Estimated by a model fitted to DFT

## Fm-3m PbS(100) on P63/mmc SrAgP(10-10)
ML-predicted r2SCAN+rVV10 results
work of separation: 0.88 J/m^2

## ZnSe (110) (F-43m)/Sr3GeO (100) (Pnma) junction
ML-predicted r2SCAN+rVV10 results
work of separation: 1.38 J/m^2